Surrogate-model predictions

ML-estimated r2SCAN+rVV10 gives Fm-3m TiN(100) on Imm2 Cu2SnTe3(010) a work of separation of 0.64 J/m².

ML-estimated r2SCAN+rVV10 gives P21/m TiS3(001) on P-421m BaS3(001) a work of separation of 0.19 J/m².

ML-estimated r2SCAN+rVV10 predicts that the TiSi2(021) [Cmcm]/cubic SrTiO3(110) interface (remark: this method failed a lab check: work of separation) has a work of separation of 1.32 J/m².

ML-estimated r2SCAN+rVV10 predicts that the β-Mn-type Mo3Al2C(100)/orthorhombic RuSb2(010) interface (remark: this method failed a lab check: work of separation) has a work of separation of 2.44 J/m².